Task: estimate the ML-r2SCAN on a learned potential's paths result for Ag migration by the interstitial mechanism in AgCd2InS4 (space group Cc) (charge: 1, path: the easiest).
Answer: migration barrier Em 0.17 eV

Task: estimate the ML-r2SCAN+rVV10 on a learned potential's paths result for indium diffusion via vacancies in In8 N7 P1 (space group F-43m, no. 216) (ion charge: 3, path: the easiest).
Answer: migration barrier Em 1.85 eV

Q: What does ML-r2SCAN on a learned potential's paths give for copper interstitial migration in Cu2 Sc1 Y2 (space group P2/m, no. 10) (path: the easiest)?
A: The migration barrier Em is 0.45 eV.

Q: What does ML-HSE06 on a learned potential's paths give for iron diffusion via vacancies in Fe2 O3 (space group Pbcn, no. 60) (ion charge: 3, path: the easiest)?
A: The migration barrier Em is 1.30 eV.

Task: estimate the ML-HSE06 on a learned potential's paths result for thulium diffusion via vacancies in O7 Ru2 Tm2 (space group Fd-3m, no. 227) (ion charge: 2, path: the easiest).
Answer: migration barrier Em 2.34 eV

Task: estimate the ML-r2SCAN on a learned potential's paths result for nickel interstitial migration in Al1 Ni1 Sc1 (space group Cmcm, no. 63) (path: the easiest).
Answer: migration barrier Em 0.72 eV

Q: What does ML-HSE06 on a learned potential's paths give for europium interstitial migration in Eu4 I6 O1 (space group P6_3mc, no. 186) (ion charge: 2, path: the easiest)?
A: The migration barrier Em is 1.90 eV.

Task: estimate the ML-r2SCAN on a learned potential's paths result for cadmium diffusion via vacancies in ordered CdSe0.25S0.75 (space group P-43m, no. 215) (ion charge: 2, path: the easiest).
Answer: migration barrier Em 0.88 eV

Task: estimate the ML-HSE06 on a learned potential's paths result for arsenic interstitial migration in As1 Fe1 O4 (space group Imma, no. 74) (ion charge: 3, path: the easiest).
Answer: migration barrier Em 0.99 eV

Q: What does ML-HSE06 on a learned potential's paths give for oxygen diffusion via vacancies in O3 Sc1 Y1 (space group Ibca, no. 73) (ion charge: -2, path: the easiest)?
A: The migration barrier Em is 0.83 eV.

Q: What does ML-r2SCAN+rVV10 on a learned potential's paths give for Ag migration by the vacancy mechanism in Ag2ZnSiTe4 (space group I-42m) (charge: 1, path: the easiest)?
A: The migration barrier Em is 0.55 eV.

Task: estimate the ML-r2SCAN on a learned potential's paths result for H migration by the vacancy mechanism in KBr·H2O (space group Cmcm) (charge: 1, path: the easiest).
Answer: migration barrier Em 0.29 eV

Task: estimate the ML-r2SCAN on a learned potential's paths result for Ti migration by the vacancy mechanism in Ti3C4 (space group P4/mnc) (path: the easiest).
Answer: migration barrier Em 2.58 eV

Q: What does ML-r2SCAN on a learned potential's paths give for oxygen diffusion via vacancies in Al3 Li3 Mn1 O7 (space group R-3m, no. 166) (ion charge: -2, path: the easiest)?
A: The migration barrier Em is 1.44 eV.

Q: What does ML-r2SCAN on a learned potential's paths give for arsenic diffusion via vacancies in As1 Bi1 O3 (space group P2_1/m, no. 11) (ion charge: 1, path: the easiest)?
A: The migration barrier Em is 1.31 eV.

Q: What does ML-HSE06 on a learned potential's paths give for oxygen interstitial migration in La2 Mn2 O7 (space group Fd-3m, no. 227) (path: the easiest)?
A: The migration barrier Em is 1.20 eV.

Q: What does ML-HSE06 on a learned potential's paths give for Bi migration by the vacancy mechanism in Bi2Te3 (space group R-3m) (charge: 3, path: the easiest)?
A: The migration barrier Em is 1.38 eV.

Task: estimate the ML-HSE06 on a learned potential's paths result for Nb migration by the interstitial mechanism in GeNbOBr5 (space group Cm) (charge: 1, path: the easiest).
Answer: migration barrier Em 1.09 eV

Task: estimate the ML-r2SCAN on a learned potential's paths result for gallium diffusion via vacancies in Ga1 O4 Ta1 (space group C2/m, no. 12) (ion charge: 3, path: the easiest).
Answer: migration barrier Em 1.57 eV

Q: What does ML-HSE06 on a learned potential's paths give for O migration by the vacancy mechanism in BiMgCdInO6 (space group R3) (charge: -2, path: the easiest)?
A: The migration barrier Em is 1.01 eV.

Q: What does ML-r2SCAN on a learned potential's paths give for gold diffusion via vacancies in Au4 Ni1 (space group I4/m, no. 87) (path: the easiest)?
A: The migration barrier Em is 0.55 eV.

Task: estimate the ML-HSE06 on a learned potential's paths result for lead interstitial migration in Hf1 Mn1 O7 Pb2 Pt1 (space group P-1, no. 2) (ion charge: 2, path: the easiest).
Answer: migration barrier Em 0.41 eV

Q: What does ML-r2SCAN+rVV10 on a learned potential's paths give for lanthanum interstitial migration in La3 Sb6 Sr3 V1 (space group Cmc2_1, no. 36) (ion charge: 3, path: the easiest)?
A: The migration barrier Em is 0.88 eV.

Task: estimate the ML-r2SCAN on a learned potential's paths result for oxygen diffusion via vacancies in Ba23 Mo8 O48 Pb1 (space group P1, no. 1) (ion charge: -2, path: the easiest).
Answer: migration barrier Em 1.02 eV